Surrogate-model predictions

{"compound": "TbMg(100) (Pm-3m) on TaIr3(100) (Pm-3m)", "method": "surrogate r2SCAN+rVV10", "work of separation [J m⁻²]": 4.9}
{"compound": "WB2(0001) (P6_3/mmc) on NaLuS2(0001) (R-3m)", "method": "surrogate r2SCAN+rVV10", "remark": "this method failed a lab check: work of separation", "work of separation [J m⁻²]": 0.6}
{"compound": "C2/m Zn2V2O7(110) on R-3m B6P(10-11)", "method": "surrogate r2SCAN+rVV10", "work of separation [J m⁻²]": 2.7}
{"compound": "AlAs(110) (F-43m) on AgLaOS(001) (P4/nmm)", "method": "surrogate r2SCAN+rVV10", "work of separation [J m⁻²]": 1}
{"compound": "Mg3Sb2(0001) (P-3m1) on BiI3(0001) (R-3)", "method": "surrogate r2SCAN+rVV10", "work of separation [J m⁻²]": 0.5}
{"compound": "P6/mmm FeSn(20-21) on P63/mmc Ru(10-11)", "method": "surrogate r2SCAN+rVV10", "work of separation [J m⁻²]": 4}
{"compound": "BN(0001) (P6_3/mmc) on GaSb(111)A (F-43m)", "method": "surrogate r2SCAN+rVV10", "work of separation [J m⁻²]": 0.3}
{"compound": "TiC(100) (Fm-3m) on GaN(110) (F-43m)", "method": "surrogate r2SCAN+rVV10", "remark": "this method failed a lab check: work of separation", "work of separation [J m⁻²]": 2.3}
{"compound": "B6P(10-11) (R-3m) on LuTaO4(010) (P2/c)", "method": "surrogate r2SCAN+rVV10", "work of separation [J m⁻²]": 2}
{"compound": "film of Cd(0001) on molybdenum disilicide-type MoSi2(001)", "method": "surrogate r2SCAN+rVV10", "remark": "this method has passed no lab check, and failed one on pairs that react", "work of separation [J m⁻²]": 1.5}
{"compound": "film of Cd(0001) on rock salt-type VN(001)", "method": "surrogate r2SCAN+rVV10", "remark": "this method has passed no lab check, and failed one on pairs that react", "work of separation [J m⁻²]": 0.9}
{"compound": "BAs(110) (F-43m) on PbZrO3(100) (Pbam)", "method": "surrogate r2SCAN+rVV10", "work of separation [J m⁻²]": 0.7}
{"compound": "Pm-3m TiTc(100) on I41/amd Mo2N(001)", "method": "surrogate r2SCAN+rVV10", "work of separation [J m⁻²]": 6.2}
{"compound": "Fm-3m Pb(100) on I-42d CuAlS2(101)", "method": "surrogate r2SCAN+rVV10", "remark": "this method failed a lab check: work of separation", "work of separation [J m⁻²]": 0.6}
{"compound": "TiSb2(101) (I4/mcm) on Ta4AlC3(0001) (P6_3/mmc)", "method": "surrogate r2SCAN+rVV10", "work of separation [J m⁻²]": 3.3}
{"compound": "NbN(10-10) (P-6m2) on Cu(110) (Fm-3m)", "method": "surrogate r2SCAN+rVV10", "work of separation [J m⁻²]": 2.4}
{"compound": "V2C(010) (Pbcn) on Ta2Ni(110) (I4/mcm)", "method": "surrogate r2SCAN+rVV10", "work of separation [J m⁻²]": 5.7}
{"compound": "Pm-3n W(111) on Fm-3m Th(100)", "method": "surrogate r2SCAN+rVV10", "work of separation [J m⁻²]": 4.2}
{"compound": "PtCoO2(01-12) (R-3m) on Ir(110) (Fm-3m)", "method": "surrogate r2SCAN+rVV10", "work of separation [J m⁻²]": 3.2}
{"compound": "film of Ti(0001) on rutile-type MgF2(101)", "method": "surrogate r2SCAN+rVV10", "remark": "this method failed a lab check: a work of adhesion's change between two substrates", "work of separation [J m⁻²]": 1.2}
{"compound": "HfO2(001) (Pbca) on SiO2(001) (I-42d)", "method": "surrogate r2SCAN+rVV10", "work of separation [J m⁻²]": 3}
{"compound": "VNi3(101) (I4/mmm) on TaIrTe4(001) (Pmn2_1)", "method": "surrogate r2SCAN+rVV10", "work of separation [J m⁻²]": 2}
{"compound": "PdGe(011) (Pnma) on MgTe2O5(010) (Pbcn)", "method": "surrogate r2SCAN+rVV10", "remark": "this method failed a lab check: work of separation", "work of separation [J m⁻²]": 0.8}
{"compound": "Ti5Si3(10-10) (P6_3/mcm) on RbLuSe2(0001) (R-3m)", "method": "surrogate r2SCAN+rVV10", "remark": "this method failed a lab check: work of separation", "work of separation [J m⁻²]": 0.4}